Machine-learning estimates, not calculations

crystal  functional  remark  separation work [J/m2]
cubic Fe(110) grown on tetragonal ZnSiAs₂(101)  ML-estimated r2SCAN+rVV10  this method failed a lab check: work of separation  2